Estimates, from a fitted model

For each compound: ML-estimated bandgap [electron-volts]; ML-estimated bulk modulus [GPa]; ML-estimated enthalpy of formation from the elements [eV/atom]
Zn0.96Cu0.04O | 3.18 140 -1.77
Cs3Bi1.95Sb0.05Br9 [P-3m1] | 2.59 12.3 -1.36
In0.7V0.3Te | 0.41 26.6 -0.37
DyP3Zn3 | 0.78 75 -0.75
In2Se1.72Te1.28 | 1.41 24.0 -0.54
Li2SiPbS4 | 2.65 46.3 -1.06
CuLa3GeTe7 | 1.04 44.1 -1.22
Na0.8K1.2SnH6O6 | 5.05 36.4 -1.45
SeF6 | 6.77 6.9 -1.62
NaFeI4O12 | 2.53 46.5 -0.71
K1.25Bi7.25Sn3.465Pb0.035S15 | 1.02 35.4 -0.48
Sr1.98Ba0.02I2O | 4.46 26.7 -2.44
CaMg1.96C0.04AlN3 | 3.49 117 -1.13
GaSb0.9Bi0.1 | 0.44 57 -0.19
CuAl0.76In0.24Se2 | 2.06 68 -0.71
Zr0.77Ti0.23S3 | 1.62 45.0 -1.51